Machine-learning estimates, not calculations

gallium(III) nitride (GaN), P-on-N substitution paired with an O interstitial; ML-estimated hybrid DFT (HSE06); binding energy (positive if they attract) (between neutral defects) 0.3 eV
monoclinic hafnia, Nb-on-Hf substitution paired with a K interstitial; surrogate hybrid DFT (HSE06); binding energy (positive if they attract) (between neutral defects) 1.57 eV
α-Al2O3 (R-3c), As on Al's site next to Fe on Al's site; ML-estimated hybrid DFT (HSE06); binding energy (positive if they attract) (As_Al(+2) + Fe_Al(0) → As_Al–Fe_Al(+2)) 0.09 eV
alpha-quartz silicon dioxide (P3_221, No. 154), Zn-on-Si substitution paired with a Zr-on-Si substitution; ML-predicted hybrid DFT (HSE06); binding energy (positive if they attract) (Zn_Si(-2) + Zr_Si(0) → Zn_Si–Zr_Si(-2)) 0.04 eV
3C-silicon carbide (F-43m, No. 216), Be interstitial paired with a H interstitial; ML-hybrid DFT (HSE06); binding energy (positive if they attract) (between neutral defects) 2.79 eV
aluminum nitride (AlN), Ga-on-Al substitution paired with a Li interstitial; ML-hybrid DFT (HSE06); binding energy (positive if they attract) (Fermi level at the conduction band's bottom) 0.59 eV
silicon (Si), lattice vacancy paired with a Fe interstitial; ML-predicted hybrid DFT (HSE06); binding energy (positive if they attract) (v_Si(0) + Fe_i(+1) → v_Si–Fe_i(+1)) 1.51 eV